ML-hybrid DFT (HSE06) predicts that C14H11ErN2O11 [P-1] (remark: 4f levels left out) has an estimated energy gap of 3.9 eV.
ML-DFT (r2SCAN) predicts that Pt<sub>5</sub>GeSb [P4/mmm] has an ω<sub>p</sub> of 3.8 eV.
ML-r2SCAN+rVV10 predicts that potassium hexachlorotantalate(IV) [I4/mmm] (temperature: 300) has an average LTC at 300 K excluding isotope scattering, from r2SCAN Boltzmann transport calculations of 0.6 W/m-K.
ML-hybrid DFT (HSE06) gives Y<sub>4</sub>MgTa<sub>4</sub>Si<sub>4</sub>O<sub>24</sub> [P2] an estimated energy gap of 1.5 eV.
ML-r2SCAN+rVV10 with HSE06 band edges predicts that monolayer phosphorene on TaN(100) (remark: this method failed a lab check) has a Schottky barrier to the conduction band of 0.4 eV.
ML-DFT (r2SCAN) gives Bi<sub>7</sub>CrGe<sub>8</sub>S<sub>28</sub> [P1] a shear modulus of elasticity of 15 GPa.
ML-hybrid DFT (HSE06) predicts that CuPt<sub>2</sub>Se<sub>4</sub> [Fd-3m] has an estimated energy gap of 0.0 eV.
ML-r2SCAN with HSE06's shift gives amorphous Ge32Sb22In4Se42 (remark: a learned potential made the glass; this method failed a lab check) an estimated Tauc band gap of 0.6 eV.
ML-r2SCAN+D3 gives amorphous Si15Ge27Se58 (remark: a learned potential made the glass) a ΔE<sub>f</sub> of -0.2 eV atom⁻¹.
ML-r2SCAN+rVV10 with HSE06 band edges predicts that PdSe<sub>2</sub>(001) [Pbca] on a PbZrO<sub>3</sub>(100) [Pbam] substrate has an E<sub>v</sub>(PdSe<sub>2</sub>) - E<sub>v</sub>(PbZrO<sub>3</sub>) of 0.7 eV.
ML-r2SCAN+rVV10 predicts that a bilayer of MgTeO<sub>3</sub>(H<sub>2</sub>O) (remark: this method failed a lab check) has a reversible work of separation per unit interface area of 0.39 J/m^2.
ML-r2SCAN+rVV10 predicts that a film of KF(100) [Fm-3m] on CaMg<sub>2</sub>Bi<sub>2</sub>(0001) [P-3m1] (remark: this method failed a lab check) has a work of separation (WoS) of 0.6 J/m^2.
ML-r2SCAN with HSE06 band edges gives the point defect V<sub>Be</sub> in CdBe<sub>3</sub>Te<sub>4</sub> [P-43m] (remark: further charges may be stable) a (0/-) CTL above the VBM of 0.3 eV.
ML-DFT (r2SCAN) predicts that a (110)-oriented surface of TiVRe<sub>2</sub> [Fm-3m] has a CO adsorption energy using the regularized-restored SCAN (r²SCAN) functional of -2.8 eV.
ML-DFT (r2SCAN) gives a (001)-oriented surface of TaMoN [P4/nmm] an E<sub>ad</sub> of O using r²SCAN of -0.4 eV.
ML-r2SCAN+rVV10 with HSE06 band edges predicts that an Ag(001)/Sn-terminated CaSnO<sub>3</sub>(010) (orthorhombic perovskite type) stack has a Schottky barrier to the conduction band of 1.4 eV.